Surrogate-model predictions

ML-hybrid DFT (HSE06) gives Cl on C's site next to interstitial Co in 4H-SiC in P63mc a pair binding energy for Fermi energy at the conduction band edge (positive if bound) of 1.12 eV. ML-estimated hybrid DFT (HSE06) predicts that the Nb_B–Ta_B complex in c-boron arsenide (remark: shallow levels aren't counted) has an E(+3/+2) - E_VBM of 0.07 eV. surrogate DFT (r2SCAN) gives Ba migration by the vacancy mechanism in Sc2O3 in Ia-3 (bixbyite, on Sc's site, paired with a vacancy of Sc, charge -4) a migration barrier of 2.73 eV. ML-DFT (r2SCAN) predicts that interstitial Se (Se_i) diffusion in β-gallium oxide in #12 (q = 0) has a migration barrier of 0.36 eV. ML-estimated hybrid DFT (HSE06) predicts that the B_Al–Ni_i complex in aluminum arsenide (remark: shallow levels aren't counted) has an E(+1/0) - E_VBM of 0.53 eV. surrogate DFT (r2SCAN) gives the Se–vacancy pair moving on the N sublattice in gallium nitride (q = +2) a migration barrier of 4.29 eV. surrogate hybrid DFT (HSE06) gives the Hf_Si–S_O complex in alpha-quartz silica a pair binding energy for Hf_Si⁰ + S_O⁺¹ → (Hf_Si–S_O)⁺¹ (positive if bound) of 0.68 eV. estimated hybrid DFT (HSE06) gives Be on Cu's site next to C on O's site in Cu2O in Pn-3m (remark: shallow levels aren't counted) an E_CBM - E(0/-1) of 0.71 eV.